A fitted model's guesses for known or invented materials:

We ran ML-HSE06 on BaGaTiN3 in Pmn21, orthorhombic and found that its estimated VBM–CBM gap is 2.87 eV.